Co3In deposited on a-ZrO2 by ML-r2SCAN (remark: a learned potential made the glass) => work of adhesion Wad for rigid separation 0.57 J/m^2
CsRbPdI4 [Pmmm] by ML-r2SCAN and r2SCAN+rVV10 => static relative permittivity 6.30